Surrogate-model predictions

With surrogate r2SCAN+rVV10, we obtain for Fm-3m Ag(110) on Pm-3m ScAl3(100) a work of separation of 2.16 J/m².
With surrogate r2SCAN+rVV10, we obtain for Cs₂O(0001) on SrMg₂N₂(0001) a work of separation of 0.25 J/m².
With surrogate r2SCAN+rVV10, we obtain for Im-3m Nb(110) on P21/c MoO2(100) a work of separation of 3.16 J/m².
With surrogate r2SCAN+rVV10, we obtain for Cr(111) on t-ZrO₂(101) (remark: this method failed a lab check: work of separation) a work of separation of 1.71 J/m².
With surrogate r2SCAN+rVV10, we obtain for Hf(10-11) on Ag₂F(01-11) a work of separation of 3.83 J/m².
With surrogate r2SCAN+rVV10, we obtain for Ni(001) on KBr(110) (rock salt structure) (remark: this method failed a lab check: a work of adhesion's change between two substrates) a work of separation of 0.56 J/m².
Calculations on RhSi(110) on Mg₂Si(110) with surrogate r2SCAN+rVV10 (remark: this method failed a lab check: work of separation) yield a work of separation of 2.16 J/m².
Calculations on FeB(210) on Y₂C₃(100) with surrogate r2SCAN+rVV10 yield a work of separation of 2.36 J/m².
Calculations on Pm-3n Mo3Ge(100) on Pm-3m ZrRh3(100) with surrogate r2SCAN+rVV10 yield a work of separation of 5.08 J/m².
With surrogate r2SCAN+rVV10, we obtain for TiAl(101)/ZrSi₂(001) (remark: this method has passed no lab check, and failed one on pairs that react) a work of separation of 3.13 J/m².
Calculations on Fm-3m Au(100) on Pm-3m NbO(110) with surrogate r2SCAN+rVV10 yield a work of separation of 2.28 J/m².
With surrogate r2SCAN+rVV10, we obtain for P4/nmm AgLaOS(001) on Pa-3 ZnSe2(100) a work of separation of 0.85 J/m².
With surrogate r2SCAN+rVV10, we obtain for FeRh(100) on TaN(10-11) (P-6m2) a work of separation of 4.08 J/m².
With surrogate r2SCAN+rVV10, we obtain for Sc₂C(0001) on Mg₄Nb₂O₉(0001) (remark: this method failed a lab check: work of separation) a work of separation of 2.43 J/m².
With surrogate r2SCAN+rVV10, we obtain for NiTe₂(0001) on Gd₃BiO₃(20-1) (remark: this method failed a lab check: work of separation) a work of separation of 1.33 J/m².
With surrogate r2SCAN+rVV10, we obtain for BaPd(010) on MgCl₂(0001) (remark: this method failed a lab check: work of separation) a work of separation of 0.28 J/m².